Estimated by a model fitted to DFT

Q: What does ML-HSE06 hybrid DFT give for P on O's site next to Zn on Al's site in α-Al2O3 [R-3c]?
A: The binding energy Eb for P_O⁺⁵ + Zn_Al⁺¹ ⇌ (P_O-Zn_Al)⁺⁶ (positive = bound) is 2.22 eV.

Q: What does ML-predicted HSE06 hybrid DFT give for a defect pair of Hf-site Zr and Hf-site Na (Zr_Hf–Na_Hf) in ferroelectric orthorhombic HfO₂?
A: The binding energy Eb for neutral pair from neutral constituents (positive = bound) is 0.03 eV.